{"formula": "MgP₂O₆", "sg": "C2/c", "case": "point defect F_O, in the growth regime where the defect forms most readily", "xc": "ML-r2SCAN with HSE06 band edges", "remark": "further charges may be stable", "formation energy with the Fermi level at midgap [eV]": 1.13}